Machine-learning estimates for materials that may not exist (not calculations).

[ML-r²SCAN+rVV10 and r²SCAN] CrSnSe3 (space group R-3): integrated IR intensity (strongest peak) = 446 km/mol